P-421m BaTe3(001) on R-3m RbLuO2(10-14) | ML-r2SCAN+rVV10 (remark: this method failed a lab check) | work of separation per unit area: 0.33 J/m2
β-W(100) on an α-GaGeTe(0001) substrate | ML-r2SCAN+rVV10 (remark: this method failed a lab check) | work of separation per unit area: 1.47 J/m2
orthorhombic KAs(001) on a monoclinic Ca3V2O8(100) substrate | ML-r2SCAN+rVV10 (remark: this method failed a lab check) | work of separation per unit area: 0.56 J/m2
cubic ScPdSb(100) on an α-W(100) substrate | ML-r2SCAN+rVV10 (remark: this method failed a lab check) | work of separation per unit area: 3.37 J/m2
fluorite-type PrH2(111) on a hexagonal C(0001) substrate | ML-r2SCAN+rVV10 (remark: this method failed a lab check) | work of separation per unit area: 0.70 J/m2
cubic SiGe(110) on an orthorhombic Sr3As4(110) substrate | ML-r2SCAN+rVV10 (remark: this method failed a lab check) | work of separation per unit area: 1.16 J/m2
R-3c Ni3C(01-12) on Pnnm CaBr2(100) | ML-r2SCAN+rVV10 (remark: this method failed a lab check) | work of separation per unit area: 0.86 J/m2
Immm V3B4(001) on Cmme Pb2OClF(010) | ML-r2SCAN+rVV10 (remark: this method failed a lab check) | work of separation per unit area: 1.22 J/m2
α-W(110) on a tetragonal BAsO4(100) substrate, lattice match 2 | ML-r2SCAN+rVV10 (remark: this method failed a lab check) | work of separation per unit area: 2.61 J/m2
rhombohedral LaAlO3(10-14) on a hexagonal Nd2O3(0001) substrate | ML-r2SCAN+rVV10 (remark: this method failed a lab check) | work of separation per unit area: 2.05 J/m2
wurtzite-stannite Cu2ZnSiS4(110) on a cubic LaSe(100) substrate | ML-r2SCAN+rVV10 (remark: this method failed a lab check) | work of separation per unit area: 0.96 J/m2
orthorhombic Ba3P4(010) on a chalcopyrite MgGeAs2(100) substrate | ML-r2SCAN+rVV10 (remark: this method failed a lab check) | work of separation per unit area: 0.99 J/m2
cubic Ba3SnO(110) on a rock-salt LiF(100) substrate | ML-r2SCAN+rVV10 (remark: this method failed a lab check) | work of separation per unit area: 0.21 J/m2
tetragonal Si3Ge(112) [diamond structure (110)] on a rhombohedral RbSmO2(10-14) substrate, lattice match 2 | ML-r2SCAN+rVV10 (remark: this method failed a lab check) | work of separation per unit area: 1.09 J/m2
B2 TiRe(100) on a cubic LaP(100) substrate | ML-r2SCAN+rVV10 (remark: this method failed a lab check) | work of separation per unit area: 3.43 J/m2
cubic ScAl3(111) on an anti-ThCr2Si2-type Gd2BiO2(001) substrate, lattice match 4 | ML-r2SCAN+rVV10 (remark: this method failed a lab check) | work of separation per unit area: 2.36 J/m2
tetragonal Hf2Ge(101) on a hexagonal Re(0001) substrate | ML-r2SCAN+rVV10 (remark: this method failed a lab check) | work of separation per unit area: 4.11 J/m2
cubic Sr3SnO(100) on a sulvanite-type Cu3VSe4(100) substrate | ML-r2SCAN+rVV10 (remark: this method failed a lab check) | work of separation per unit area: 1.47 J/m2
Y(110) [Fm-3m] on a TiSi2(021) [Cmcm] substrate, lattice match 3 | ML-r2SCAN+rVV10 (remark: this method failed a lab check) | work of separation per unit area: 3.20 J/m2
cubic NiAl(110) on an orthorhombic GeF2(101) substrate | ML-r2SCAN+rVV10 (remark: this method failed a lab check) | work of separation per unit area: 0.80 J/m2
Fm-3m CaTe(100) on P3121 AlAsO4(0001) | ML-r2SCAN+rVV10 (remark: this method failed a lab check) | work of separation per unit area: 0.99 J/m2
fcc Au(111) on a B2 YAg(110) substrate | ML-r2SCAN+rVV10 (remark: this method failed a lab check) | work of separation per unit area: 2.99 J/m2
Fm-3m AgBr(110) on Cmcm SnSe(010) | ML-r2SCAN+rVV10 (remark: this method failed a lab check) | work of separation per unit area: 0.57 J/m2
cubic YPt3(110) on an orthorhombic HfSi(001) substrate | ML-r2SCAN+rVV10 (remark: this method failed a lab check) | work of separation per unit area: 4.54 J/m2